Estimates from a network trained on simulations for known or invented materials

With ML-r2SCAN+rVV10, we obtain for DyErTe2S (R-3m) (at 300 K) a heat capacity weighted anharmonic linewidth percent of frequency of 1.7.
With ML-r2SCAN+U, we obtain for Mn2FeTaO6 (R3) (at 300 K) a heat capacity weighted anharmonic linewidth percent of frequency of 3.0.
Calculations on Hg2ZnSiS4 (Pc) (at 300 K) with ML-r2SCAN yield a heat capacity weighted anharmonic linewidth percent of frequency of 4.9.
Calculations on CaFe3O(VO4)3 (P21/m) (at 300 K) with ML-r2SCAN+U yield a heat capacity weighted anharmonic linewidth percent of frequency of 3.0.
Calculations on TlHoS2 (R-3m, rhombohedral) (evaluated at temperature T = 300 K) with ML-r2SCAN+rVV10 yield a heat capacity weighted anharmonic linewidth percent of frequency of 3.4.
Calculations on RuPtAsO6 (P4mm) (at 300 K) with ML-r2SCAN+U yield a heat capacity weighted anharmonic linewidth percent of frequency of 0.8.
With ML-r2SCAN+U, we obtain for Pd2ScAlO6 (R3, rhombohedral) (evaluated at temperature T = 300 K) a heat capacity weighted anharmonic linewidth percent of frequency of 1.4.
With ML-r2SCAN, we obtain for Ba2MgB6O12 (R-3, rhombohedral) (evaluated at temperature T = 300 K) a heat capacity weighted anharmonic linewidth percent of frequency of 3.2.
Calculations on Zn2P2C6 (R-3, rhombohedral) (evaluated at temperature T = 300 K) with ML-r2SCAN+rVV10 yield a heat capacity weighted anharmonic linewidth percent of frequency of 1.7.
Calculations on K2GeP2 (Ibam, orthorhombic) (evaluated at temperature T = 300 K) with ML-r2SCAN+rVV10 yield a heat capacity weighted anharmonic linewidth percent of frequency of 2.7.
Calculations on SrGa2C2 (P-3m1, trigonal) (evaluated at temperature T = 300 K) with ML-r2SCAN yield a heat capacity weighted anharmonic linewidth percent of frequency of 1.1.
With ML-r2SCAN+U, we obtain for Mn2FeVO6 (R3) (at 300 K) a heat capacity weighted anharmonic linewidth percent of frequency of 3.3.
Calculations on Rb2Zn(SeO3)2 (R-3m, rhombohedral) (evaluated at temperature T = 300 K) with ML-r2SCAN yield a heat capacity weighted anharmonic linewidth percent of frequency of 5.2.
With ML-r2SCAN+rVV10, we obtain for TaIrS4 (Cmc21, orthorhombic) (evaluated at temperature T = 300 K) a heat capacity weighted anharmonic linewidth percent of frequency of 0.7.
Calculations on K2Ta2CdSnO9 (P21, monoclinic) (evaluated at temperature T = 300 K) with ML-r2SCAN yield a heat capacity weighted anharmonic linewidth percent of frequency of 3.5.
Calculations on Ga3V5O12 (I212121, orthorhombic) (evaluated at temperature T = 300 K) with ML-r2SCAN+U yield a heat capacity weighted anharmonic linewidth percent of frequency of 1.0.
Calculations on NSOF7 (P1) (at 300 K) with ML-r2SCAN yield a heat capacity weighted anharmonic linewidth percent of frequency of 7.5.
Calculations on BaY6Al2Se8S5 (Cc, monoclinic) (evaluated at temperature T = 300 K) with ML-r2SCAN+rVV10 yield a heat capacity weighted anharmonic linewidth percent of frequency of 2.6.
With ML-r2SCAN+rVV10, we obtain for LaSeCl (Pnma, orthorhombic) (evaluated at temperature T = 300 K) a heat capacity weighted anharmonic linewidth percent of frequency of 1.6.
With ML-r2SCAN+U, we obtain for AsCoO(SeO4) (P21/c, monoclinic) (evaluated at temperature T = 300 K) a heat capacity weighted anharmonic linewidth percent of frequency of 2.1.
With ML-r2SCAN, we obtain for Er3Lu5O12 (Ia-3d) (at 300 K) a heat capacity weighted anharmonic linewidth percent of frequency of 3.8.
Calculations on double perovskite Sr2NdTaO6 (evaluated at temperature T = 300 K) with ML-r2SCAN yield a heat capacity weighted anharmonic linewidth percent of frequency of 3.9.
With ML-r2SCAN, we obtain for NbCd4SbN6 (Pca21) (at 300 K) a heat capacity weighted anharmonic linewidth percent of frequency of 1.0.
Calculations on ZnGa2SnAs4 (I-42m, tetragonal) (evaluated at temperature T = 300 K) with ML-r2SCAN+rVV10 yield a heat capacity weighted anharmonic linewidth percent of frequency of 0.6.